Properties predicted by machine learning for known or invented materials

ML-r²SCAN+U gives CuMnF6 (R-3) a largest gap in the phonon spectrum of 54 cm-1.